Estimated by a model fitted to DFT

ScPt3(100) (Pm-3m)/Hf5Al3N(10-10) (P63/mcm) was studied in surrogate r2SCAN+rVV10, where its work of separation equals 5.3 J/m².

P4/mmm CuAu(110) on P63/mcm Ta5N6(0001) was studied in surrogate r2SCAN+rVV10, where its work of separation equals 2.7 J/m².

Within surrogate r2SCAN+rVV10, TbZn(110) (Pm-3m)/Ir3Si(001) (I4/mcm) is found to have a work of separation of 4.5 J/m².

PtTe(0001) (R-3m)/La4O4Se3(100) (Amm2) was studied in surrogate r2SCAN+rVV10 (remark: this method failed a lab check: work of separation), where its work of separation equals 0.4 J/m².